ML-r2SCAN+rVV10 predicts that monolayer Sb2Te3 on W(110) has an unrelaxed work of adhesion of 3.14 J m-2.

ML-r2SCAN+rVV10 gives BL CoI₂ (remark: this method failed a lab check) a separation energy per unit area of 0.217 J m-2.

ML-DFT (r2SCAN) gives a (101)-oriented surface of orthorhombic Ca₂CuPt₂ (Immm, #71) a r2SCAN-calculated adsorption energy E_ads for OH of -1.68 eV.

ML-r2SCAN+rVV10 with HSE06 band edges predicts that lithiophosphate-structured Li₃PO₄(010) covered by Sb(0001) has a φBn of 5.03 eV.

ML-DFT (r2SCAN) predicts that a (102)-oriented surface of tetragonal Nb₃Sm₂₀Zn₉ (I4/mcm, #140) has a work function φ of 3.15 eV.

ML-DFT (r2SCAN) gives Ni₂Ge/AlGaN₂(10-10) an interfacial energy of 1.93 J m-2.

ML-r2SCAN+rVV10 predicts that Zn(0001)/single-layer phosphorene has an unrelaxed work of adhesion of 0.55 J m-2.

ML-r2SCAN+rVV10 predicts that trigonal Ca₂EuP₂ (P-3m1, #164) has an enthalpy of formation of -1.34 eV per atom.

an ML model of the study of adsorption in HSE06+D4 (starting from r2SCAN+rVV10's structures) predicts that a (20-21)-oriented surface of trigonal silver iodide (AgI) (P3₂21, #154) has a CO adsorption energy (HSE06+D4) of -0.39 eV.

ML-r2SCAN with HSE06 band edges predicts that yttrium-site cobalt in cubic YAG (Y₃Al₅O₁₂) (Ia-3d, #230) (in the growth that favours it most) (remark: further charges may be stable) has a formation energy with the Fermi level at midgap of 1.40 eV.

ML-r2SCAN with hybrid band edges gives Tb₀.₇Zr₀.₃O₁.₆₅ on SiGe (remark: a learned potential made the glass; this method failed a lab check; 4f levels left out) a CBO (Tb₀.₇Zr₀.₃O₁.₆₅ − SiGe) of 1.98 eV.

ML-DFT (r2SCAN) predicts that hexagonal Al₂CoSc₆ (P-62m, #189) has an estimated energy band gap of 0.00 eV.

ML-DFT (r2SCAN) predicts that V on c-BN(001) has an interfacial energy of 2.35 J m-2.

ML-r2SCAN+rVV10 gives monoclinic Cl₄CsF₂₂N₃Si₃ (C2/m, #12) an estimated energy band gap of 2.70 eV.

ML-DFT (r2SCAN) gives a (11-20)-oriented surface of rhombohedral AcInO₃ (R-3c, #167) an ionization potential (IP) of 5.97 eV.

ML-DFT (r2SCAN) gives a (10-12)-oriented surface of hexagonal GeLuNa (P6₃/mmc, #194) a surface formation energy of 0.80 J m-2.